{"formula": "YSeO3F", "sg": "#2", "case": "300 K", "xc": "ML-DFT-r2SCAN", "constant-volume heat capacity [MJ/(m³ K)]": 2.04}
{"formula": "Cd4BeS5", "sg": "I-4", "case": "at 300 K", "xc": "ML-r2SCAN+rVV10", "constant-volume heat capacity [MJ/(m³ K)]": 1.64}
{"formula": "K3AsSeS3", "sg": "#161", "case": "300 K", "xc": "ML-r2SCAN+rVV10", "constant-volume heat capacity [MJ/(m³ K)]": 1.34}
{"formula": "SiTe2O6", "sg": "#14", "case": "300 K", "xc": "ML-DFT-r2SCAN", "constant-volume heat capacity [MJ/(m³ K)]": 1.99}